Machine-learning estimates

We ran ML-r2SCAN on orthorhombic Ge3 Hf2 O12 Sr2 (P2$_{1}$2$_{1}$2$_{1}$) and found that its G is 46.0 GPa.

We ran ML-r2SCAN on tetragonal BeSiN$_{2}$ (beryllium silicon nitride) (I-42d) and found that its G is 190 GPa.

We ran ML-r2SCAN on tetragonal Pd1 Rh2 Sn1 (P4/mmm) and found that its G is 77 GPa.

When monoclinic O3 Ta2 Tc1 Th1 (Cm) is calculated with ML-r2SCAN, the G is 92 GPa.